These calculated values have been blurred a little, so none is exact.

Modelling the (V_O–Mg_Hf) defect complex in HZO (HfZrO4) (Pc, alloy in an ordered configuration) with approximate DFT (r2SCAN), one finds that the (2−/4−) CTL above the VBM is 4.85 eV.
Our approximate DFT (r2SCAN) estimate of the energy change on moving the impurity from the main interface site to the As site in the 7th atomic layer of GaAs for Se_As at the AlAs/GaAs(001) interface (1.56×10¹⁴ atoms/cm²) is 0.12 eV.
If you need the conduction band offset (Mg2Sn relative to MgB7) for Fm-3m Mg2Sn(110) on Imma MgB7(010), approximate r²SCAN+rVV10 with HSE06 band edges gives -0.1 eV.
The entry for the Re impurity in Pd at T = 450 K records the approximate DFT (r2SCAN) free energy change per solute atom on segregation from the bulk to grain boundaries as -0.46 eV.
Turning to Ga in place of Ge or Si at the interface of Ge on Si0.25Ge0.75(001) (0.79×10¹⁴ per cm²) (remark: the alloy is an ordered stand-in), the approximate DFT (r2SCAN) ΔE_seg (bulk Ge → interface) amounts to about 0.0 eV.
In approximate r²SCAN (Ansatz, on VASP's structure), the segregation energy relative to the bulk associated with the arsenic impurity occupying silicon site 8 in plane 5, surrounded by 4 Si, at an amorphous Ti0.50Si0.50 contact on silicon (wide sample 1) is about -0.4 eV.
Within the approximate r²SCAN+rVV10 approximation, the W_sep for an orthorhombic CaNb2O4 (100)/cubic lead sulfide (100) junction takes the value 1.2 J m-2.
Using approximate r²SCAN+rVV10 with HSE06 band edges, we find that the conduction band offset (GaSe relative to GeI2) for GaSe on GeI2 is 0.4 eV.
The predicted binding energy for Cl_S^{1+} + Cl_S^{1+} + 2 e⁻ ⇌ (Cl_S-Cl_S)^{0} (positive = bound) for the (Cl_S–Cl_S) defect complex in sphalerite (zinc sulfide) (remark: the host may rearrange around Cl_S–Cl_S(0)), using approximate hybrid DFT (HSE06), is 1.03 eV.
We consider the (P_Si–C_Si) defect complex in low quartz (silica) (remark: the host may rearrange around C_Si–P_Si(-1)), for which the approximate PBE0 (1+/1−) CTL above the VBM is about 6.20 eV.
System: a trigonal titanium diselenide (0001)/hexagonal hafnium (0001) junction; functional: approximate r²SCAN+rVV10; W_sep: 2.47 J m-2.
Note that the approximate r²SCAN+rVV10 W_sep for an orthorhombic molybdenum diphosphide (010)/rutile iridium oxide (110) junction is 2.55 J m-2.
